According to ML-r2SCAN meta-GGA, the V_La× defect in orthorhombic La3IrIn2 in Pnma, #62 (La-rich chemical potentials) has an E_form of 2.58 eV. At the ML-r2SCAN meta-GGA level, the V_Sr× defect in monoclinic SrCuP2O7 in P21/c, #14 (Sr-rich chemical potentials) shows an E_form of 11.16 eV. According to ML-r2SCAN meta-GGA, the V_Zr× defect in hexagonal Zr3GeC2 in P63/mmc, #194 (Zr-rich chemical potentials) has an E_form of 5.32 eV. At the ML-r2SCAN meta-GGA level, a neutral Ag vacancy in Ba2Ag in C2/m (Ag-rich) shows an E_form of 0.53 eV. At the ML-r2SCAN meta-GGA level, the V_Si× defect in triclinic Co3Al2Si3 in P-1, #2 (Si-rich chemical potentials) shows an E_form of 1.26 eV. According to ML-r2SCAN meta-GGA, the V_Bi× defect in tetragonal Sc6Bi3Te5Mo3 in P4mm, #99 (Bi-rich chemical potentials) has an E_form of 1.35 eV. According to ML-r2SCAN meta-GGA, a neutral Mg vacancy in Ir2Mg9 in C2 (Mg-rich) has an E_form of 1.31 eV. According to ML-r2SCAN meta-GGA, the v_Rh× defect in tetragonal VFeRh2 in P4/mmm, #123 (Rh-rich chemical potentials) has an E_form of 2.68 eV. At the ML-HSE06 hybrid DFT level, the V_S× defect in monoclinic Ag2MgSnS4 in Pm, #6 (S-rich chemical potentials) shows an E_form of 1.12 eV. According to ML-r²SCAN+rVV10, a neutral P vacancy in Cd2Sn2As3P in C2 (P-rich) has an E_form of 1.82 eV. According to ML-r2SCAN meta-GGA, the V_Ga× defect in tetragonal GaRu2O4 in I41/a, #88 (Ga-rich chemical potentials) has an E_form of 3.18 eV. According to ML-r2SCAN meta-GGA, the V_O× defect in hexagonal Y4MnOS6 in P63mc, #186 (O-rich chemical potentials) has an E_form of 6.79 eV. According to ML-r2SCAN meta-GGA, the V_C× defect in trigonal NbMoC in P3m1, #156 (C-rich chemical potentials) has an E_form of 1.64 eV. At the ML-r²SCAN+rVV10 level, the V_Se× defect in orthorhombic Ba9Bi2Se6 in Cmcm, #63 (Se-rich chemical potentials) shows an E_form of 4.89 eV. At the ML-r2SCAN meta-GGA level, the V_P× defect in tetragonal Sc7FeNi3P16 in P4/nbm, #125 (P-rich chemical potentials) shows an E_form of 0.53 eV. According to ML-r2SCAN meta-GGA, the V_Cd× defect in monoclinic ordered Cd0.0625Zn0.9375O in Cm, #8 (Cd-rich chemical potentials) has an E_form of 5.13 eV. At the ML-r²SCAN+U level, the v_Fe× defect in monoclinic MgLaFeVO6 in Pc, #7 (Fe-rich chemical potentials) shows an E_form of 3.03 eV. According to ML-r2SCAN meta-GGA, the V_Sb× defect in half-Heusler ZrNiSb (Sb-rich chemical potentials) has an E_form of 2.45 eV. At the ML-r2SCAN meta-GGA level, a neutral C vacancy in C4H10N12O2 in Cc (C-rich) shows an E_form of 0.49 eV. At the ML-r²SCAN+rVV10 level, the V_Se× defect in monoclinic Rb3Mg2USe6 in P2/c, #13 (Se-rich chemical potentials) shows an E_form of 2.92 eV. At the ML-r2SCAN meta-GGA level, the v_Zr× defect in hexagonal Zr2V3Ru in P63/mmc, #194 (Zr-rich chemical potentials) shows an E_form of 4.41 eV. According to ML-r2SCAN meta-GGA, the V_Zr× defect in hexagonal Li2ZrN2 in P63mc, #186 (Zr-rich chemical potentials) has an E_form of 10.12 eV. At the ML-r²SCAN+rVV10 level, the V_Te× defect in orthorhombic SrLuAgTe3 in Cmcm, #63 (Te-rich chemical potentials) shows an E_form of 2.40 eV. At the ML-r2SCAN meta-GGA level, the V_Rh× defect in orthorhombic NiRh2O4 in Pnma, #62 (Rh-rich chemical potentials) shows an E_form of 1.84 eV. At the ML-r²SCAN+rVV10 level, the V_Zn× defect in rhombohedral ordered ZnTe0.8S0.2 in R3m, #160 (Zn-rich chemical potentials) shows an E_form of 2.08 eV. According to ML-r2SCAN meta-GGA, a neutral Ru vacancy in GdBe6Cu3Ru2 in Im-3m (Ru-rich) has an E_form of 2.34 eV. At the ML-r²SCAN+U level, a neutral O vacancy in CrGe2O6 in Fdd2 (O-rich) shows an E_form of 2.31 eV. According to ML-r²SCAN+U, the V_O× defect in monoclinic FeIn(AsO4)2 in C2/c, #15 (O-rich chemical potentials) has an E_form of 2.46 eV. According to ML-r2SCAN meta-GGA, a neutral Ir vacancy in IrGa3 in P4/n (Ir-rich) has an E_form of 2.43 eV. At the ML-r2SCAN meta-GGA level, the V_O× defect in orthorhombic SrGd2HfO6 in Cmc21, #36 (O-rich chemical potentials) shows an E_form of 6.65 eV. At the ML-r2SCAN meta-GGA level, the V_Ni× defect in tetragonal BaNi2Al2 in P4/nmm, #129 (Ni-rich chemical potentials) shows an E_form of 0.70 eV. According to ML-r2SCAN meta-GGA, the V_Se× defect in rhombohedral Ca4P2Se in R-3m, #166 (Se-rich chemical potentials) has an E_form of 4.85 eV.